Rough figures, taken from calculations and perturbed at random.

The approximate r2SCAN meta-GGA number for the dopant segregation energy (interface minus Ge bulk) of interstitial F at the GaAs/Ge(001) interface (1.55×10¹⁴ cm⁻²) is about -0.5 eV.
Turning to a substitutional Tl impurity (Ge or Si site) at the Ge-on-Si(001) interface (1.69×10¹⁴ cm⁻²), the approximate r2SCAN meta-GGA dopant segregation energy (interface minus Ge bulk) amounts to about 0.0 eV.
This section concerns interstitial Cl at the GaAs/Ge(110) interface (1.46×10¹⁴ cm⁻²), whose dopant segregation energy (interface minus Ge bulk) in approximate r2SCAN meta-GGA is -0.35 eV.
The segregation energy from bulk In0.5Ga0.5As that approximate r2SCAN meta-GGA assigns to iron incorporated on aluminum, gallium or indium sites at the interface between In0.5Al0.5As and the In0.5Ga0.5As(001) substrate (1.44×10¹⁴ cm⁻²) is about 0.00 eV.
Checked the approximate r2SCAN meta-GGA segregation energy from bulk In0.5Ga0.5As for B substituting for Ga or In at the In0.5Ga0.5As/InP(001) interface (0.72×10¹⁴ cm⁻²) and got about -0.3 eV.
For the dopant segregation energy (interface minus Ge bulk) of As_Ge or As_Si at the Si0.5Ge0.5/Ge(001) heterointerface (0.78×10¹⁴ cm⁻²) (remark: the alloy is an ordered stand-in), approximate r2SCAN meta-GGA yields -0.04 eV.
Checked the approximate HSE06 hybrid DFT segregation energy from bulk Si0.5Ge0.5 for As substituting for Ge or Si at the Si0.5Ge0.5/Si(111) heterointerface (1.95×10¹⁴ cm⁻²) (remark: the alloy is an ordered stand-in) and got -0.04 eV.
